Output of a DFT surrogate for materials that may not exist (not simulated directly).

When a dilute La solute in Pt (Fm-3m) is calculated with ML-r2SCAN, the enthalpy of solution from the pure element is -2.50 eV. When F12S2Si (P-3) is calculated with ML-r2SCAN, the E_f is -2.33 eV per atom. When Nb2O5Sr2 (Ibam) is calculated with ML-r2SCAN (remark: without LO-TO splitting), the top zone-centre optical mode is 705 1/cm. We ran ML-r2SCAN+rVV10 on F2OSi(001) surface (Pnma) (from the bulk band edges) and found that its ionization potential is 9.72 eV. We ran ML-r2SCAN with HSE06 band edges on a Tl-on-F antisite defect in F3Fr2Tl (Cmcm) (remark: further charges may be stable) and found that its (-/0) charge transition level above the VBM is 3.01 eV. When BaGa2Pt2(110) surface (P2_1/c) is calculated with ML-RPBE, the DFT (RPBE) adsorption energy for Cl* is -1.81 eV. When NaMoGeP3 (P3m1) is calculated with ML-r2SCAN and r2SCAN+rVV10, the static dielectric constant κ is 16.6. We ran ML-HSE06 on Pd on Ga's site in GaAl7O12 (R-3) (remark: further charges may be stable) and found that its (0/+) charge transition level above the VBM is 2.83 eV.